Surrogate-model predictions

Cs (100) (Im-3m)/LiAlGe (110) (F-43m) interface / ML-estimated r2SCAN+rVV10 (remark: this method failed a lab check: work of separation) / separation work: 0.6 J m-2
Sr (001)/HfGeO4 (001) interface / ML-estimated r2SCAN+rVV10 (remark: this method failed a lab check: a work of adhesion's change between two substrates) / ideal work of separation (W_sep): 2.2 J m-2
Immm RbO(011) on P3121 AlPO4(10-10) / ML-estimated r2SCAN+rVV10 / separation work: 0.6 J m-2
Ru (10-10) (P63/mmc)/KPrS2 (10-14) (R-3m) interface / ML-estimated r2SCAN+rVV10 (remark: this method failed a lab check: work of separation) / separation work: 1.8 J m-2